Surrogate-model predictions

{"compound": "4H-silicon carbide", "system": "Ti incorporated on the Si sublattice neighboring vanadium incorporated on the Si sublattice", "method": "estimated HSE", "remark": "shallow levels aren't counted", "acceptor level (0/-1) above E_v [eV]": 1.99}
{"compound": "beta-gallium oxide", "system": "F incorporated on the O sublattice neighboring Sr incorporated on the Ga sublattice", "method": "ML-estimated HSE", "remark": "shallow levels aren't counted", "donor level (+1/0) above E_v [eV]": 0.57}
{"compound": "monoclinic hafnium oxide", "system": "Sc incorporated on the Hf sublattice neighboring interstitial N", "method": "ML-estimated HSE", "remark": "shallow levels aren't counted", "donor level (+1/0) above E_v [eV]": 2.31}